formula, space group, case, theory, remark, result
As₄CdGa₄Se, "R3m, #160", substitutional phosphorus on the selenium site (P_{Se}), ML-hybrid DFT (HSE06), further charges may be stable, (0/−1) CTL above the VBM 0.0 eV
Pt (platinum), -, dilute Sn solute, ML-DFT (r2SCAN), -, solution energy relative to the elemental solute -1.4 eV
thulium scandium oxide (TmScO₃), "R3̄, #148", (0001) slab, ML-DFT (r2SCAN), 4f levels left out, valence band maximum below the vacuum level 4.4 eV
barium platinum arsenide (Ba₃PtAs₄), "Immm, #71", -, ML-r2SCAN+rVV10, -, E_form -1.1 eV/atom
amorphous Se₀.₅₅Te₀.₄₅, -, -, ML-r2SCAN+rVV10, a learned potential made the glass, formation energy per atom (E_form) 0.1 eV/atom
Sr2BiFe2AlO7, Ima2, -, ML-r2SCAN+U, -, predicted Eg 1.5 eV
GeS₆Sn₃, "P2₁/m, #11", -, ML-hybrid DFT (HSE06), -, predicted Eg 0.9 eV
AlAs0.5P0.5/Al0.875Ga0.125As on Ge(001), -, -, ML-HSE06 with spin–orbit coupling, this method failed a lab check, CBM of Al₀.₈₇₅Ga₀.₁₂₅As relative to AlAs₀.₅P₀.₅ 0.3 eV
HK₂PZn, "P2₁/m, #11", -, ML-DFT (r2SCAN), -, total (electronic + ionic) dielectric constant 9
Al host with Zn solute at T = 700 K, -, -, ML-DFT (r2SCAN), -, Gibbs energy of GB segregation -0.2 eV
CrRu₃Ag₂ intermetallic, "Ima2, #46", (010) slab, an ML model of the study of adsorption in HSE06 (starting from r2SCAN's structures), -, O adsorption energy (HSE06) 1.8 eV
scandium titanium aluminum carbide (Sc₆Ti₉Al₅C₁₀), "P6₃/mmc, #194", -, "an ML model of the bands' velocities (r2SCAN, with PBEsol's spin-orbit correction)", -, r2SCAN plasma frequency 2.2 eV
CaGeO3, I-4, "Ca migration by the vacancy mechanism, charge: 2, path: the easiest", ML-HSE06 on a learned potential's paths, -, migration barrier 1.4 eV
Ge₇O₁₆Ti, "P2, #3", (001) slab, ML-DFT (r2SCAN), -, valence band maximum below the vacuum level 8.1 eV
CaZn₃Ga intermetallic, "I4mm, #107", "neutral vacant zinc site (Va_{Zn}), at the Zn-rich extreme", ML-DFT (r2SCAN), -, ΔEf 0.9 eV
H₅Li₂Te₆Tl₉, "P2₁/c, #14", -, ML-r2SCAN+rVV10, -, E_form -0.3 eV/atom
Co₁₄Mn₇Sb₁₇Ta₇Ti₅, "I4̄2d, #122", (110) slab, ML-DFT (r2SCAN), -, work function 4.3 eV
lithium calcium gallium arsenide (LiCa₄GaAs₄), "Cm, #8", "substitutional tin on the arsenic site (Sn_{As}), Δμ at the growth limit of lowest defect ΔHf", ML-r2SCAN+rVV10 with HSE06 band edges, further charges may be stable, formation energy with the Fermi level at midgap 1.2 eV
amorphous Zn₀.₄₂Ti₀.₂₃Hf₀.₂La₀.₁₅O₁.₅, -, -, ML-r2SCAN with HSE06's shift, a learned potential made the glass; this method failed a lab check, predicted Tauc optical gap 4.3 eV
rubidium potassium scandium bromide (Rb₂KScBr₆), "C2/m, #12", -, ML-hybrid DFT (HSE06), -, predicted Eg 4.8 eV
Si3Ge3N5O, C2/m, -, ML-DFT (r2SCAN), -, resistivity ρ at 300 K 28 μΩ-cm
MgGa₂Sn intermetallic, "P4mm, #99", -, ML-hybrid DFT (HSE06), -, predicted Eg 0.0 eV
barium nickel titanium oxide (Ba₇NiTi₈O₂₄), "I4mm, #107", "(100) slab, from the bulk band edges", ML-hybrid DFT (HSE06), -, valence band maximum below the vacuum level 6.0 eV
Tl6Te3S, C2/m, -, ML-r2SCAN+rVV10, -, Drude plasma energy ħΩ_p 1.0 eV